A fitted model's guesses for known or invented materials (not first-principles results).

| compound | symmetry | method | result |
|---|---|---|---|
| monoclinic Sn₂TeI₂ | P2₁/m | ML-r²SCAN+rVV10 | hole effective mass m_p* 0.47 m₀ |
| Se7H6ClNO5 | P-1 | ML-r²SCAN+rVV10 | hole effective mass m_p* 4.0 m₀ |
| In2SnSe5 | P1 | ML-r²SCAN+rVV10 | hole effective mass m_p* 1.13 m₀ |
| monoclinic C₈H₉NO₅S | P2/c | ML-r²SCAN+rVV10 | hole effective mass m_p* 7.7 m₀ |
| orthorhombic SnCdNi₂O₅ | Cmc2₁ | ML-DFT (r2SCAN) | hole effective mass m_p* 3.3 m₀ |
| orthorhombic Mn₂O₅P | Pnma | ML-r²SCAN+U | hole effective mass m_p* 3.9 m₀ |
| triclinic ZnCd₂PSCl | P1̄ | ML-HSE06 with spin-orbit coupling where it matters, averaged at 300 K | direction-averaged hole mass from HSE06 0.80 m₀ |
| RbKNaAlH2F4 | P42/mmc | ML-DFT (r2SCAN) | hole effective mass m_p* 3.7 m₀ |
| C10H24GaN3 | P-1 | ML-r²SCAN+rVV10 | hole effective mass m_p* 6.9 m₀ |
| triclinic C₆H₁₀N₃O₆AsPb | P1̄ | ML-r²SCAN+rVV10 | hole effective mass m_p* 4.6 m₀ |
| monoclinic IrNd₃O₇ | Pm | ML-DFT (r2SCAN) | hole effective mass m_p* 6.4 m₀ |
| orthorhombic ordered Al₀.₇₅Ga₀.₂₅N | Cmmm | ML-DFT (r2SCAN) | hole effective mass m_p* 0.89 m₀ |
| CaS2 | Pna21 | ML-DFT (r2SCAN) | hole effective mass m_p* 1.27 m₀ |
| Ca2AgN | R3m | ML-r²SCAN+rVV10 | hole effective mass m_p* 1.43 m₀ |
| orthorhombic SnO₄Se | Ima2 | ML-DFT (r2SCAN) | hole effective mass m_p* 2.85 m₀ |
| monoclinic GaCsBr₃ | P2₁/c | ML-r²SCAN+rVV10 | hole effective mass m_p* 4.5 m₀ |